Estimates from a network trained on simulations for materials that may not exist (not calculations).

[ML-HSE06 + SOC] gallium phosphide/InAlP (In content 37.5%) heterostructure on In₀.₀₆₂₅Ga₀.₉₃₇₅P(001) (remark: this method failed a lab check): electron barrier from the first layer into the second = -0.39 eV